1. Ca5 Cd1 Ge4 O18 (No. 5): ML-HSE06 hybrid DFT predicted minimum direct band gap 4.82 eV